Rough figures, taken from calculations and perturbed at random

According to approximate HSE06, the Se_Si-Ga_Si complex in diamond cubic silicon [Fd-3m, #227] has a binding energy Eb (isolated defects minus complex) for neutral pair from neutral constituents of 1.33 eV.

According to approximate HSE06, the P_Si-Ge_Si complex in 4H-silicon carbide has a binding energy Eb (isolated defects minus complex) for EF at midgap of -0.27 eV.

According to approximate HSE06, Be on Ga's site next to F on O's site in β-Ga2O3 [C2/m] has a charge-state transition level (+/0) referenced to the VBM of 0.88 eV.

At the approximate HSE06 level, the W_Hf-Sr_Hf complex in baddeleyite-type hafnium oxide (remark: the host may rearrange around Sr_Hf–W_Hf(+2); the host may rearrange around Sr_Hf(0)) shows a binding energy Eb (isolated defects minus complex) for Sr_Hf^× + W_Hf^•• -> (Sr_Hf-W_Hf)^•• of 0.52 eV.

According to approximate HSE06, the N_O-C_Al complex in sapphire (alumina) has a charge-state transition level (0/2-) referenced to the VBM of 6.05 eV.

At the approximate HSE06 level, the Li_Mg-B_Mg complex in rock-salt magnesium oxide shows a binding energy Eb (isolated defects minus complex) for B_Mg^• + Li_Mg′ -> (B_Mg-Li_Mg)^× of 1 eV.

At the approximate HSE06 level, the V_O-Al_Zr complex in HZO (HfZrO4) [Pc, #7] (an ordered alloy) shows a charge-state transition level (0/-) referenced to the VBM of 4.31 eV.

At the approximate HSE06 level, the Zr_Sc-F_O complex in cubic scandium oxide shows a binding energy Eb (isolated defects minus complex) for F_O′ + Zr_Sc′ -> (F_O-Zr_Sc)′′ of 0.22 eV.